Surrogate-model predictions

With estimated r2SCAN, we obtain for migration of interstitial Nb in GaAs (F-43m) (zinc-blende, charge 0) an energy barrier for diffusion (excluding formation) of 1.59 eV.
Calculations on diffusing Al interstitials in charge state -1 in monoclinic HfO2 with estimated r2SCAN yield an activation energy for migration of 2.25 eV.